Wherever a method is named below, the value is a machine-learned estimate of what it would give, not a calculation or measurement. Some random noise has been added.

For the relaxed separation energy per unit area for a film of Al(001) on ReB2(10-10) (rhenium diboride structure) with 6.2 atoms/nm² of Zr at the interface (remark: this method has passed no lab check, and failed one on pairs that react), the ML-estimated r²SCAN+rVV10 value is 4.0 J/m2.
Within the ML-estimated DFT-r2SCAN approximation, the separation energy per unit area (after relaxation, impurity kept on the side that minimizes the energy) for Cr(110) on Pd2Si(10-11) (Fe2P structure) with 7.0 atoms of Cl per square nanometre trapped beneath the film (remark: not checked against measurements) takes the value 0.1 J/m2.
With ML-estimated DFT-r2SCAN, the film-substrate work of separation (including relaxation, with the impurity remaining on the surface where it is more stable) for Bi(0001) on LaScO3(010) (orthorhombic perovskite structure) with 1.1e15 atoms/cm² of B between them (remark: not checked against measurements) is 0.44 J/m2.
Property: relaxed separation energy per unit area; system: an overlayer of TiN(001) on NiGe(210) (MnP structure) with an amount of H equivalent to 0.46 ML at the buried interface (remark: not checked against measurements); ML-estimated DFT-r2SCAN value: about 0.14 J/m2.
We report the ML-estimated DFT-r2SCAN impurity-modified work of separation for Ru(0001) in contact with ZrO2(-111) (baddeleyite structure) across an interface containing Cr at an areal density of 13.5 nm^-2 (remark: not checked against measurements) as about 2.33 J/m2.
For a system consisting of the Al3Sc(111)/ZrC(001) (rock salt structure) interface after the addition of 6.0e14 atoms/cm² of Cl (remark: this method has passed no lab check, and failed one on pairs that react), the ML-estimated r²SCAN+rVV10 relaxed separation energy per unit area is about 0.8 J/m2.
ML-estimated DFT-r2SCAN | the Pt(001)/Li2O(110) (antifluorite structure) interface with 1.2e15 O atoms per square centimetre (remark: not checked against measurements) | relaxed work of adhesion | about 1.3 J/m2
Here the impurity-modified work of separation for the TiAl(101)/HfO2(-111) (baddeleyite structure) interface with 6.9 Cl atoms per square nanometre (remark: not checked against measurements) is given by ML-estimated DFT-r2SCAN as 0.1 J/m2.
ML-estimated r²SCAN+rVV10 | an overlayer of NiAl(110) on VSi2(11-21) (C40 structure) with a sheet density of 7.6e14 S atoms per cm² at the buried interface (remark: this method has passed no lab check, and failed one on pairs that react) | relaxed separation work | 0.7 J/m2
If you need the impurity-modified work of separation for the Mg(0001)/TiC(001) (rock salt structure) junction incorporating 0.75 ML of F (remark: this method has passed no lab check, and failed one on pairs that react), ML-estimated r²SCAN+rVV10 gives 1.7 J/m2.
Estimated relaxed separation work (lower of the values for leaving the impurity on the film or on the substrate) for the Au(001)-on-ScB2(10-11) (aluminium diboride structure) interface carrying 1.1e15 atoms/cm² of Si (remark: this method has passed no lab check, and failed one on pairs that react) (ML-estimated r²SCAN+rVV10): 2.2 J/m2.
Based on ML-estimated r²SCAN+rVV10, the impurity-modified work of separation for Tl(0001) on MgF2(101) (rutile structure) with B at a coverage of 0.50 ML trapped beneath the film (remark: this method failed a lab check: a work of adhesion's change between two substrates) is estimated at 0.43 J/m2.
For Cr(110) bonded to HfO2(111) (baddeleyite structure) with 8.2 atoms/nm² of F in between (remark: this method failed a lab check: a work of adhesion's change between two substrates), we find the ML-estimated r²SCAN+rVV10 interfacial work of separation to be 1.4 J/m2.
ML-estimated DFT-r2SCAN predicts the relaxed separation energy per unit area for La2SiO5(-101) (X1 oxyorthosilicate structure) coated with Re(0001), with O impurities at 1.1e15 cm⁻² at the boundary (remark: not checked against measurements) to be about 0.18 J/m2.
If ML-estimated r²SCAN+rVV10 is used for La(001) on Nb2C(01-11) (anti-CdI2 structure) with Ti at an areal density of 11.3 nm^-2 where the two meet (remark: this method has passed no lab check, and failed one on pairs that react), the resulting relaxed interfacial work of separation is 2.7 J/m2.
